None of the values below was calculated or measured; each is a machine-learned estimate of what the named method would yield. Some random noise has been added.

Density functional theory with ML-HSE06 puts the binding energy (separated minus paired, all defects neutral) for the nearest-neighbour pair of one N atom in an interstitial position and one Be atom in place of a host Ge atom in SiGe, ordered as zinc blende (the real alloy is random) at about 2.3 eV.
At the ML-HSE06 level, the complex binding energy (sum of the two neutral formation energies minus that of the neutral pair) for Zn substituting for Si and Nb on a host lattice site side by side in silicon is 1.61 eV.
Checked the ML-r2SCAN relaxed work of separation (impurity left on the energetically preferred surface) for the Ga(010)/Sr-ended SrVO3(001) (cubic perovskite structure) boundary decorated with an amount of H equivalent to 0.62 ML (remark: not checked against measurements) and got 0.7 J/m2.
For substitutional Cr on the Si site and one La atom in place of a host Ge atom in adjacent positions in the SiGe (F-43m) lattice, we find the ML-HSE06 binding energy (cost of moving the two defects far apart, all species neutral) to be about 2.35 eV.
Note on one P atom in place of a host Te atom with As occupying one Cd site as its nearest neighbour in zinc-blende CdTe: association energy (energy released on pairing, with all species neutral) with ML-HSE06 is 1.6 eV.
When an interstitial Na atom at the interface of Si(111) with an overlayer of Nb3Ga (remark: an idealized interface) is treated with ML-r2SCAN, the solute segregation energy (energy with the dopant at its preferred interface site less that with it in the semiconductor) is -1.5 eV.
The table lists the ML-r2SCAN+rVV10 relaxed adhesion energy (work per area to split the interface, minimized over which surface keeps the impurity) for TiN(001) deposited over 11.1 Al atoms per square nanometre on sinoite-type Si2N2O(110) (remark: this method failed its lab check) as 1.9 J/m2.
ML-r2SCAN+rVV10 | V(110) deposited over 6.4e14 Cr atoms per square centimetre on lithium niobate-type LiTaO3(10-10) (remark: this method failed a lab check: a work of adhesion's change between two substrates) | work of separation after relaxation | 1.85 J/m²
Next is Sb at a site normally held by Ge at an interface site in the PdGe/Ge(001) stack (remark: an idealized interface), where ML-r2SCAN puts the dopant segregation energy at -0.8 eV.
For the total association energy (energy released when the vacancy and all dopants come together, all species neutral) of a vacancy with two N and two B on neighbouring lattice sites in Ge, ML-HSE06 yields 3.8 eV.
For reference, the ML-r2SCAN work of separation for TiAl(101) deposited over Cl impurities at 3.3e14 cm⁻² on tetragonal zirconia-type HfO2(101) (remark: not checked against measurements) is 0.35 J/m2.
If you need the interfacial work of separation (both surfaces relaxed, impurity retained by the one that binds it more strongly) for B-type pentoxide-type Ta2O5(111) coated with Cr(110), with B impurities at 1.2e15 cm⁻² at the boundary (remark: this method failed a lab check: a work of adhesion's change between two substrates), ML-r2SCAN+rVV10 gives about 1.40 J/m².
In the ML-r2SCAN+rVV10 description of CuZn(110) in contact with N-ended TaN(0001) (tungsten carbide structure) across an interface containing Cl at 0.46 monolayer coverage (remark: this method has passed no lab check, and failed one on pairs that react), the relaxed work of separation is 0.4 J/m2.
With exchange and correlation described by ML-r2SCAN, the interface segregation energy (referenced to the dopant inside the semiconductor, negative if the best interface site attracts it) for P on a host lattice site at the interface that Si(110) forms with IrO2 (rutile type) (remark: an idealized interface) is about -0.7 eV.
For X1 oxyorthosilicate-type La2SiO5(-101) coated with Ru(0001), with Cl at an areal density of 6.9 nm^-2 at the boundary (remark: this method failed a lab check: a work of adhesion's change between two substrates), we find the ML-r2SCAN+rVV10 work of adhesion (energy per area to part the interface into relaxed surfaces, leaving the impurity where the energy is lower) to be 0.7 J/m2.
Next is the N_O substitutional defect next to the Co_i defect in BeO (P63mc), where ML-HSE06 puts the binding energy (energy released when two neutral defects form a neutral pair) at 7.2 eV.
Applied to the Mo3Ge (A15)/Si(111) heterointerface hosting substitutional Bi (remark: an idealized interface), ML-r2SCAN gives the solute segregation energy (energy with the dopant at its preferred interface site less that with it in the semiconductor) as -0.7 eV.
For reference, the ML-HSE06 defect-defect binding energy for silicon containing interstitial Hf and a single Se atom replacing Si as nearest neighbours (remark: all defects neutral) is 0.92 eV.
